Neural-network predictions for materials that may not exist (not calculations).

ZrO2 covered by largely disordered Hf3Rh; ML-r²SCAN (remark: a learned potential made the glass; this method failed a lab check); EWF 3.61 eV
monoclinic V4CN (space group P21/c); ML-r²SCAN; K0 272 GPa
GaSe monolayer/Re(10-10); ML-r2SCAN+rVV10; energy per unit area to separate the interface into unrelaxed slabs 2.01 J m-2
two-layer CoC2F2S2; ML-r2SCAN+rVV10 (remark: this method failed a lab check); work of adhesion (Wad) 0.211 J m-2
La2CTe (space group P4/nmm); ML-r2SCAN+rVV10; shear modulus μ 30.2 GPa
orthorhombic Ag2O3 (space group Fdd2), at 300 K; ML-r²SCAN; isotopically pure κph 24.9 W/(m K)
La4P3O4 (space group Amm2); ML-r²SCAN; plasma frequency 1.57 eV
Pb-doped Ag at 450 K; ML-r²SCAN; grain-boundary segregation free energy ΔG_seg -0.33 eV